Formula; Symmetry; Case; Method; Remark; Result
Y4NiHf3; I4/mmm; -; ML-GGA-PBEsol; -; ΔH_f 0.04 eV per atom
RbN3 (112) [I4/mcm]/HfO2 (10-1) [P2_1/c] heterojunction; -; -; ML-r2SCAN+rVV10 with HSE06 band edges; -; E_v(film) - E_v(substrate) 0.15 eV
Ag2Gd2TeSe3; C2; Te on Gd's site, in the growth that favours it most; ML-r2SCAN with HSE06 band edges; further charges may be stable; ΔH_f (E_F = E_VBM + E_g/2) 1.53 eV
Ti3Mn2PdAu2; Cmm2; -; ML-r²SCAN; -; ħω_p 2.97 eV
non-crystalline Zn0.64B0.36O1.18; -; -; ML-r2SCAN+rVV10; a learned potential made the glass; formation energy per atom -1.98 eV per atom
Y2Zn17; Pmma; -; ML-r²SCAN; -; bulk elastic modulus 94 GPa
Ba5SnTe6; C2/m; Ca on Ba's site, in the growth that favours it most; ML-r2SCAN+rVV10 with HSE06 band edges; further charges may be stable; ΔH_f (E_F = E_VBM + E_g/2) 0.07 eV
I4/mmm VNi3(001) on P2/c LuTaO4(010); -; -; ML-r2SCAN+rVV10 with HSE06 band edges; this method failed a lab check; electron injection barrier 1.09 eV